All results below come from a machine-learned surrogate that estimates what the named method would give; none is a calculation or measurement. Some random noise has been added.

Within ML-HSE06, the pairing energy for neutral pair from neutral constituents (positive means attraction) for interstitial Pt next to interstitial Pt in Si2N2O (Cmc21) comes to 2.0 eV.
Density functional theory with ML-HSE06 puts the binding energy Eb (neutral defects, energy released on pairing) for Sc on C's site next to interstitial W in C (Fd-3m) at about 7.15 eV.
Q: What is the ML-HSE06 complex binding energy (neutral defects, positive means attraction) for Cu on Sn's site next to Re on Sn's site in rutile SnO2 (P42/mnm)? A: about 1.5 eV.
For a system consisting of an interstitial Zn atom paired with Mn substituting for B (Zn(i)–Mn(B)) in h-BN (P63/mmc, #194), the ML-HSE06 pair binding energy for neutral pair from neutral constituents (energy cost of separating the pair) is 3.2 eV.
With ML-HSE06, the complex binding energy for neutral pair from neutral constituents (positive if bound) for a complex of S in an interstitial position and Al-site Ga in AlAs is 0.5 eV.
The association energy (neutral pair from neutral constituents, positive if bound) for a C substitutional on O complexed with a C substitutional on Y (C_O–C_Y) in cubic yttrium oxide (Ia3̄, #206), according to ML-HSE06, is 6.4 eV.
The short answer is that the ML-HSE06 association energy for neutral pair from neutral constituents (positive means attraction) for H replacing S paired with a C interstitial defect (H_{S}–Cᵢ) in 2H-tungsten disulfide is 3.41 eV.
We consider a defect pair in 1L-WS₂ with an adsorbed nickel atom next to the rhenium-on-W substitution (remark: all defects neutral), for which the ML-HSE06 pair binding energy is 1.7 eV.
The pair binding energy (neutral defects, energy released on pairing) that ML-HSE06 assigns to the (O_{i}–S_{N}) defect complex in 2H-aluminum nitride is 3.1 eV.
The short answer is that the ML-HSE06 pairing energy (neutral pair from neutral constituents, energy released on pairing) for the Li_Zn–Na_Zn complex in wurtzite ZnO is about 0.33 eV.
The table lists the ML-HSE06 pairing energy (neutral defects, energy cost of separating the pair) for V_Ti–Mo_i in anatase (TiO2) as about 9.0 eV.
